These calculated values have been blurred a little, so none is exact

4H-SiC (space group P6$_3$mc, #186), carbon self-interstitial next to interstitial oxygen (C$_{\mathrm{i}}$–O$_{\mathrm{i}}$) by approximate HSE -> E(+2/+1) - E$_{VBM}$ 1.6 eV
m-HfO$_2$, calcium replacing hafnium next to tantalum replacing hafnium (Ca$_{\mathrm{Hf}}$–Ta$_{\mathrm{Hf}}$) by approximate HSE -> E$_b$ (positive if bound) for (Ca$_{\mathrm{Hf}}$–Ta$_{\mathrm{Hf}}$)′ from Ca$_{\mathrm{Hf}}$′′ + Ta$_{\mathrm{Hf}}^{•}$ 0.78 eV
Al2O3 (space group C2/m), S migration by the vacancy mechanism, θ-phase, on O's site, paired with a vacancy of O, charge +2 by approximate HSE -> migration barrier along [0 1 0] 2.5 eV
wurtzite GaN, scandium replacing gallium next to interstitial lithium (Sc$_{\mathrm{Ga}}$–Li$_{\mathrm{i}}$) by approximate HSE -> E$_b$ (positive if bound) for Fermi level in the middle of the gap -0.04 eV